Within ML-HSE06, CsHg2AlSe4 (space group P3121) is found to have an estimated E_gap of 2.4 eV. Within ML-r2SCAN, the (001) surface plane of HfVPt (space group Imma) is found to have a work function φ of 4.0 eV. Within ML-r2SCAN, the neutral Vac_{Ga} defect in Ga₃Si₂Ni₃₀Te₁₀ (space group P4₂mc) (Ga-rich) is found to have a formation energy of 2.3 eV. The (101) surface plane of ReCu₂TaSe₄ (space group P-42m) (from the bulk band edges) was studied in ML-HSE06, where its E_vac − E_VBM equals 5.3 eV. Within ML-r2SCAN, LiPr(SO₄)₂ (space group P2₁/c) is found to have a hole effective mass of 9 m0. The (51-1) surface of Sc2CrSi2 (space group C2/m) was studied in ML-r2SCAN, where its work function φ equals 3.9 eV. Within ML-HSE06+D3, SnSbTeSF (space group C2/m) is found to have a static εr of 88. Within ML-r2SCAN, SbP (space group Pnma) is found to have an incompressibility of 26 GPa. The N_{O} defect in KYZrO₄ (space group Pmmn) (at the chemical potential limit most favorable to the defect) was studied in ML-r²SCAN with HSE06 band edges (remark: further charges may be stable), where its E_form (EF at midgap) equals 1.5 eV. Within ML-r2SCAN, Sc₆O (space group P-31m) is found to have a G-modulus of 44 GPa. amorphous Zr14Te55Se31 was studied in ML-r²SCAN with HSE06's shift (remark: a learned potential made the glass; this method failed a lab check), where its estimated Tauc gap equals 0.8 eV. Within ML-r2SCAN, Er₄CuSe₃ (space group Pm-3m) is found to have a formation energy from the elements of -1.5 eV atom⁻¹.